Bi2FeInSe6 (space group R3), at 300 K by ML-r2SCAN+U => percentage contribution of tunneling to thermal conductivity 25.4
Hg2 I1 O2 Rb1 (space group P6₂22, no. 180), 300 K by ML-r2SCAN+rVV10 => percentage contribution of tunneling to thermal conductivity 13.8
HgSe2 (space group Pa-3), at 300 K by ML-r²SCAN => percentage contribution of tunneling to thermal conductivity 26.2
Mo1 Ni1 S3 Se1 (space group P3m1, no. 156), 300 K by ML-r2SCAN+rVV10 => percentage contribution of tunneling to thermal conductivity 0.4
Ga1 O6 Sr3 Tl1 (space group R3̄c, no. 167), 300 K by ML-r²SCAN => percentage contribution of tunneling to thermal conductivity 15.4
Ag6 Al7 In7 S37 Se1 Sr14 (space group Cm, no. 8), 300 K by ML-r2SCAN+rVV10 => percentage contribution of tunneling to thermal conductivity 33.4
Bi2 Fe1 O6 Y1 (space group R3, no. 146), 300 K by ML-r2SCAN+U => percentage contribution of tunneling to thermal conductivity 27.5
Ge1 Li2 S4 Sr1 (space group I4̄2m, no. 121), 300 K by ML-r²SCAN => percentage contribution of tunneling to thermal conductivity 4.5
spinel ZnCo₂O₄, 300 K by ML-r2SCAN+U => percentage contribution of tunneling to thermal conductivity 1.1
Al2 Ni1 O6 Te1 (space group C2/c, no. 15), 300 K by ML-r2SCAN+U => percentage contribution of tunneling to thermal conductivity 4.0
B1 Ba2 O3 P1 Ra1 (space group P2₁, no. 4), 300 K by ML-r²SCAN => percentage contribution of tunneling to thermal conductivity 16.3
Co1 S2 Sr1 (space group Pmc2₁, no. 26), 300 K by ML-r²SCAN => percentage contribution of tunneling to thermal conductivity 6.9
Yb(TeO3)I (space group Cm), at 300 K by ML-r²SCAN => percentage contribution of tunneling to thermal conductivity 8.5
Fe3 Ni1 O9 P2 (space group P6₃/mmc, no. 194), 300 K by ML-r2SCAN+U => percentage contribution of tunneling to thermal conductivity 10.9
Cd8 Gd1 Rb1 Si2 Te14 (space group P1̄, no. 2), 300 K by ML-r2SCAN+rVV10 => percentage contribution of tunneling to thermal conductivity 34.9
Fe1 K1 O4 P1 (space group Pnma, no. 62), 300 K by ML-r2SCAN+U => percentage contribution of tunneling to thermal conductivity 34.9